Approximate values: calculated results with some random noise added.

For the F_O-N_O complex in monoclinic zirconium dioxide, the approximate r2SCAN lowest energy found relative to the nearest pair (charge 0, 4.64 Å apart) is -0.29 eV.
Evaluating the lowest energy found relative to the nearest pair (charge +2, 5.67 Å apart) for the O_As-O_As complex in GaAs (gallium arsenide) with approximate r2SCAN gives about 0.67 eV.
For the lowest energy found relative to the nearest pair (charge -3, 4.4 Å apart) of the C_O-Sc_Zr complex in monoclinic zirconium dioxide (P21/c), approximate r2SCAN yields about -0.38 eV.
Turning to the N_O-Y_Hf complex in polar orthorhombic hafnia (Pca21), the approximate r2SCAN lowest energy found relative to the nearest pair (charge -2, 4.42 Å apart) amounts to about -0.4 eV.
With approximate r2SCAN, the lowest energy found relative to the nearest pair (charge -1, 3.08 Å apart) for the C_N-Ga_Al complex in AlN (aluminum nitride) is 0.23 eV.
The table lists the approximate r2SCAN lowest energy found relative to the nearest pair (charge 0, 5.55 Å apart) for the Ga_Si-P_Si complex in zinc-blende Si0.5Ge0.5 (F-43m, compositionally ordered alloy) (remark: Ga_Si–P_Si(0) can rearrange into a lower defect) as 0.15 eV.
We report the approximate r2SCAN lowest energy found relative to the nearest pair (charge 0, 4.57 Å apart) for the F_O-Na_Zn complex in ZnO (zinc oxide) as 0.59 eV.
Next is the As_Si-Mg_Si complex in 4H-silicon carbide, where approximate r2SCAN puts the lowest energy found relative to the nearest pair (charge -1, 4.36 Å apart) at 0.07 eV.
At the approximate r2SCAN level, the lowest energy found relative to the nearest pair (charge 0, 4.56 Å apart) for the Ga_Zn-Na_Zn complex in ZnO (zinc oxide) is 0.25 eV.
Estimated lowest energy found relative to the nearest pair (charge +2, 3.73 Å apart) for the B_Ga-F_N complex in GaN (gallium nitride) (approximate r2SCAN): 1.23 eV.
For the Mg_Si-P_C complex in 4H-silicon carbide, we find the approximate r2SCAN lowest energy found relative to the nearest pair (charge -1, 3.61 Å apart) to be about -0.05 eV.
